Panel (b): RbTbAs4O12, room-temperature ML-estimated average volume per atom 15.40 Å³.
Panel (b): LiPO2, room-temperature ML-estimated average volume per atom 11.05 Å³.